Machine-learning estimates, not calculations

Crystal & Functional & Remark & Work of separation [J m⁻²] \\
\hline
I41md NbP(001) on P63/mmc Zr3Al3C5(0001) & ML-predicted r2SCAN+rVV10 & - & 3 \\
film of TaNi3(010) [Pmmn] on AlAs(110) [F-43m] & ML-predicted r2SCAN+rVV10 & this method failed a lab check: work of separation & 3 \\
film of YIr2(100) [Fd-3m] on GdScO3(100) [Pnma] & ML-predicted r2SCAN+rVV10 & this method failed a lab check: work of separation & 2 \\
Pt(111) on TiSi2(010) (C49 structure) & ML-predicted r2SCAN+rVV10 & this method has passed no lab check, and failed one on pairs that react & 4.9 \\
film of V3Sn(100) [Pm-3n] on Cu2ZnSnS4(100) [I-4] & ML-predicted r2SCAN+rVV10 & this method failed a lab check: work of separation & 2.6 \\
Zr(0001)–Zr-terminated SrZrO3(101) interface & ML-predicted r2SCAN+rVV10 & this method failed a lab check: a work of adhesion's change between two substrates & 2 \\
film of CuAl2(110) [I4/mcm] on PaAs2(001) [P4/nmm] & ML-predicted r2SCAN+rVV10 & - & 1.4 \\
Pm-3n Nb3Sn(110) on P63/mmc Mg(10-10) & ML-predicted r2SCAN+rVV10 & - & 2.6 \\
Al(111) on Ta2C(01−11) (anti-CdI2 structure) & ML-predicted r2SCAN+rVV10 & this method has passed no lab check, and failed one on pairs that react & 3 \\
film of NbGe2(10-10) [P6222] on Al(110) [Fm-3m] & ML-predicted r2SCAN+rVV10 & - & 3.1 \\
film of BN(0001) [P63/mmc] on PbSe(111) [Fm-3m] & ML-predicted r2SCAN+rVV10 & - & 0.2 \\
film of MoB(001) [I41/amd] on TiSe2(0001) [P-3m1] & ML-predicted r2SCAN+rVV10 & - & 1.2 \\